| formula | space group | functional | absorption threshold for vertical transitions at α = 10 μm⁻¹ [eV] |
|---|---|---|---|
| K2SbNO6 | Cmcm | ML-r2SCAN shifted to the HSE06 gap | 5.8 |
| KNaPaCl6 | P-31c | ML-r2SCAN+rVV10 shifted to the HSE06 gap | 6.5 |
| Be2Nb2Fe4SnO15 | P-1 | ML-r2SCAN shifted to the HSE06 gap | 3.9 |
| K4Ge2H6Br3ClF2 | P-1 | ML-r2SCAN shifted to the HSE06 gap | 5.3 |
| Ba2Cu2NpSe5 | C2/m | ML-r2SCAN+rVV10 shifted to the HSE06 gap | 2.0 |
| C12H24B2F8GdCs5O21 | R32 | ML-r2SCAN+rVV10 shifted to the HSE06 gap | 8.1 |
| KBiSeS | P-1 | ML-r2SCAN+rVV10 shifted to the HSE06 gap | 2.6 |
| Cs2SrCeBr8 | P2/m | ML-r2SCAN+rVV10 shifted to the HSE06 gap | 2.7 |
| Ca3PdP2 | Pnma | ML-r2SCAN shifted to the HSE06 gap | 1.6 |
| Na2LaMoO4(PO4) | Ibca | ML-r2SCAN shifted to the HSE06 gap | 6.1 |
| CeNpBe2Sn2B4N8 | Cc | ML-r2SCAN shifted to the HSE06 gap | 2.5 |
| WMgVF6 | P312 | ML-r2SCAN+U shifted to the HSE06 gap | 6.0 |
| STAS (Sr3Al3TaSi2O14) | - | ML-r2SCAN shifted to the HSE06 gap | 6.7 |
| Ca2H3B5O11 | C2 | ML-r2SCAN shifted to the HSE06 gap | 8.8 |
| Ra5TaN5 | Pbcm | ML-r2SCAN shifted to the HSE06 gap | 2.8 |
| Th2SbON | I-4m2 | ML-r2SCAN shifted to the HSE06 gap | 1.6 |
| Fr3GdV2O8 | P-3m1 | ML-r2SCAN shifted to the HSE06 gap | 5.3 |
| ZrFeIO6 | C2 | ML-r2SCAN shifted to the HSE06 gap | 3.3 |
| Sr5Te3O14 | Cmce | ML-r2SCAN shifted to the HSE06 gap | 5.4 |
| Al6Ga9Ge5Sb5As10 | I4mm | ML-r2SCAN shifted to the HSE06 gap | 2.2 |
| Na2Fe12ReH10Br7N2 | P-1 | ML-r2SCAN+rVV10 shifted to the HSE06 gap | 2.3 |
| CsLuMnO3 | Cmcm | ML-r2SCAN+rVV10 shifted to the HSE06 gap | 4.5 |
| ZnSnO2 | C2/m | ML-r2SCAN shifted to the HSE06 gap | 3.3 |
| LiMg2F5 | Cmcm | ML-r2SCAN shifted to the HSE06 gap | 10.3 |
| Ra2PaVN6 | I4/mmm | ML-r2SCAN+U shifted to the HSE06 gap | 2.1 |
| KCa2AgP2 | P21/c | ML-r2SCAN shifted to the HSE06 gap | 2.5 |
| SrMo(VO4)2 | C2/m | ML-r2SCAN+U shifted to the HSE06 gap | 2.6 |
| Na5Br2F3 | C2/m | ML-r2SCAN shifted to the HSE06 gap | 6.8 |
| RbNaMoS4 | C2 | ML-r2SCAN+rVV10 shifted to the HSE06 gap | 2.5 |
| SrCo2Ti2O7 | C2/m | ML-r2SCAN+U shifted to the HSE06 gap | 4.2 |
| CdSnO3 | R3c | ML-r2SCAN shifted to the HSE06 gap | 4.0 |
| Cs3KCd2Sn2 | Pm | ML-r2SCAN shifted to the HSE06 gap+SOC | 1.4 |